Surrogate-model predictions for materials that may not exist (not simulated directly)

ML-r²SCAN+rVV10 with HSE06 band edges run on I41/amd Sn(100) on Pna21 ZnSiN2(010) (remark: this method failed a lab check) finished: Schottky barrier height for electrons = 2.24 eV
ML-r²SCAN+rVV10 with HSE06 band edges run on I4/mmm In(110) on P21/m HfSe3(001) (remark: this method failed a lab check) finished: Schottky barrier height for electrons = 0.25 eV
ML-r²SCAN+rVV10 with HSE06 band edges run on PbZrO3(001) (Pbam) covered by Mo2N(001) (I41/amd) (remark: this method failed a lab check) finished: Schottky barrier height for electrons = 0.44 eV
ML-r²SCAN+rVV10 with HSE06 band edges run on CuScO2(11-20) (P63/mmc) covered by NiMnSb(100) (F-43m), fit 2 (remark: this method failed a lab check) finished: Schottky barrier height for electrons = 1.77 eV
ML-r²SCAN+rVV10 with HSE06 band edges run on SrNiSn(001) (Pnma) covered by TiAl(101) (P4/mmm) (remark: this method failed a lab check) finished: Schottky barrier height for electrons = 0.45 eV
ML-r²SCAN+rVV10 with HSE06 band edges run on FeAs2(101) (Pnnm) covered by MnAs(10-10) (P63/mmc) (remark: this method failed a lab check) finished: Schottky barrier height for electrons = 0.74 eV
ML-r²SCAN+rVV10 with HSE06 band edges run on CaTe(100) (Fm-3m) covered by MnAl(101) (P4/mmm) (remark: this method failed a lab check) finished: Schottky barrier height for electrons = 0.61 eV
ML-r²SCAN+rVV10 with HSE06 band edges run on Zn2V2O7(021) (C2/m) covered by PdHg(111) (P4/mmm) (remark: this method failed a lab check) finished: Schottky barrier height for electrons = 0.32 eV
ML-r²SCAN+rVV10 with HSE06 band edges run on AlN(11-20) (P63mc) covered by SrSn(111) (Cmcm) (remark: this method failed a lab check) finished: Schottky barrier height for electrons = 2.42 eV
ML-r²SCAN+rVV10 with HSE06 band edges run on LaVO4(001) (P21/c) covered by PrMg2(100) (Fd-3m) (remark: this method failed a lab check; 4f levels left out) finished: Schottky barrier height for electrons = 0.52 eV
ML-r²SCAN+rVV10 with HSE06 band edges run on GeSb2Te4(0001) (R-3m) covered by ErMg(110) (Pm-3m) (remark: this method failed a lab check; 4f levels left out) finished: Schottky barrier height for electrons = -0.05 eV
ML-r²SCAN+rVV10 with HSE06 band edges run on InGa3N4(010) (Cm) [wurtzite (11-20)] covered by TmIn3(111) (Pm-3m) (remark: this method failed a lab check; 4f levels left out) finished: Schottky barrier height for electrons = 0.30 eV